Estimates, from a fitted model

Al₀.₈Ga₀.₂NbO₄ (aluminum gallium niobium oxide) (#12) -> ML-estimated total thermal conductivity: 1.78 W/m·K
La₃Bi₅O₁₂ (lanthanum bismuth oxide) -> ML-estimated total thermal conductivity: 1.53 W/m·K
BiBr₀.₃Cl₂.₇ (#62) -> ML-estimated total thermal conductivity: 0.335 W/m·K
Y₀.₁₈Ga₀.₈₂N (yttrium gallium nitride) -> ML-estimated total thermal conductivity: 6.5 W/m·K
ScSe₄P₂ -> ML-estimated total thermal conductivity: 2.15 W/m·K
Cs₃Ca₄AlF₁₄ (cesium calcium aluminum fluoride) -> ML-estimated total thermal conductivity: 1.72 W/m·K
Na₃Fe(SbO₄)₂ -> ML-estimated total thermal conductivity: 2.90 W/m·K
NiSO2 -> ML-estimated total thermal conductivity: 5.5 W/m·K
FeSb₃Mo₅ -> ML-estimated total thermal conductivity: 5.1 W/m·K
Tb3RhO6 -> ML-estimated total thermal conductivity: 4.57 W/m·K
Zr₃Ir₃Sb₄ (zirconium iridium antimonide) -> ML-estimated total thermal conductivity: 6.9 W/m·K